Calculated results with some random noise added

* monoclinic HfO2, La_Hf-Sr_Hf complex: approximate HSE06 (remark: the host may rearrange around La_Hf–Sr_Hf(-1); the host may rearrange around Sr_Hf(0)) binding energy (positive if they attract) (La_Hf(-1) + Sr_Hf(0) → La_Hf–Sr_Hf(-1)) 0.68 eV
* 4H-SiC (space group P63mc), Ge on Si's site next to interstitial H: approximate HSE06 ε(+1/-1) − E_V 1.92 eV
* zinc-blende GaAs (space group F-43m), tellurium substituting for arsenic next to a vacancy on the gallium site: approximate HSE06 (remark: v_Ga can rearrange into a lower defect) fixed-charge binding energy (q = 0) 1.41 eV
* α-Al2O3, C_Al substitution next to Hf on the Al site: approximate HSE06 (remark: C_Al–Hf_Al(-2) has rearranged away from the named sites; C_Al–Hf_Al(-3) has rearranged away from the named sites; the host may rearrange around C_Al–Hf_Al(-3)) thermodynamic -2/-3 level above the valence band 6.15 eV
* silicon, substitutional P on the Si site directly beside C substituting for Si: approximate HSE06 stabilization energy of the pair in C_Si(0) + P_Si(+1) → C_Si–P_Si(+1) -0.52 eV
* alpha-quartz SiO2 (space group P3221), substitutional P on the Si sublattice: approximate HSE06 transition level above valence band (+1/-1) 5.9 eV
* monoclinic Ga2O3, substitutional Ti on the Ga sublattice paired with a H atom at an interstitial site: approximate HSE06 binding energy (positive if they attract) (between neutral defects) 0.3 eV
* wurtzite GaN (space group P63mc), Ge on Ga's site next to a vacancy of Ga: approximate HSE06 transition level above valence band (-1/-2) 2 eV
* 2H-AlN, S at a N site next to Ti at an Al site: approximate HSE06 (remark: at or just beyond a band edge in HSE06) transition level for 0/-1 relative to the VBM 5.5 eV